Approximate values from a learned model for real and hypothetical materials.

When O on As's site in Ga7AlAs8 in F-43m is calculated with ML-HSE06 (remark: further charges may be stable), the (+/0) donor level above the valence band is 0.72 eV.
When S on the P site (SP) in BaMg2P2 in P-3m1 is calculated with ML-r²SCAN+rVV10 with HSE06 band edges (remark: further charges may be stable), the (+/0) donor level above the valence band is 1.77 eV.
We ran ML-HSE06 on antisite Te on the As sublattice (TeAs) in As2Te2S in P21/c (remark: further charges may be stable) and found that its (+/0) donor level above the valence band is 0.96 eV.
When Te vacancy in Ca2Ge2Te5 in P21/c is calculated with ML-HSE06 (remark: further charges may be stable), the (+/0) donor level above the valence band is 0.24 eV.
We ran ML-HSE06 on Zn on Li's site in Li2PdO2 in Immm (remark: further charges may be stable) and found that its (+/0) donor level above the valence band is 2.28 eV.
We ran ML-r²SCAN with HSE06 band edges on P on the Si site (PSi) in AgCuHgSiSe4 in I-4 (remark: further charges may be stable) and found that its (+/0) donor level above the valence band is 0.82 eV.
When Al on the Zn site (AlZn) in ordered Cd0.25Zn0.75S in P-43m is calculated with ML-DD-RSH-CAM (remark: further charges may be stable), the (+/0) donor level above the valence band is 3.59 eV.
When Te on Ba's site in BaBe2Te3 in Cc is calculated with ML-r²SCAN+rVV10 with HSE06 band edges (remark: further charges may be stable), the (+/0) donor level above the valence band is 0.27 eV.
We ran ML-r²SCAN with HSE06 band edges on Gd on the Hg site (GdHg) in velikite (Cu2HgSnS4) (remark: further charges may be stable; 4f levels left out) and found that its (+/0) donor level above the valence band is 0.68 eV.
We ran ML-HSE06 on Ca on Hf's site in Hf3ZrO8 in P-1 (remark: further charges may be stable) and found that its (+/0) donor level above the valence band is 0.58 eV.
When Tm on the Sr site (TmSr) in Sr3Al2P4 in C2/c is calculated with ML-r²SCAN with HSE06 band edges (remark: further charges may be stable; 4f levels left out), the (+/0) donor level above the valence band is 1.87 eV.
When F on the Se site (FSe) in Ag2CdGeSe4 in I-42m is calculated with ML-HSE06 (remark: further charges may be stable), the (+/0) donor level above the valence band is 0.84 eV.
When N on S's site in RuS2 in Pa-3 is calculated with ML-HSE06 (remark: further charges may be stable), the (+/0) donor level above the valence band is 0.58 eV.
When Ge on the As site (GeAs) in Ga2Al2As2O9 in Pbam is calculated with ML-r²SCAN with HSE06 band edges (remark: further charges may be stable), the (+/0) donor level above the valence band is 1.20 eV.
When F on Se's site in Se in P3121 is calculated with ML-r²SCAN+rVV10 with HSE06 band edges (remark: further charges may be stable), the (+/0) donor level above the valence band is 0.27 eV.
We ran ML-r²SCAN with HSE06 band edges on interstitial H in CuRhO2 in R-3m (remark: further charges may be stable) and found that its (+/0) donor level above the valence band is 0.87 eV.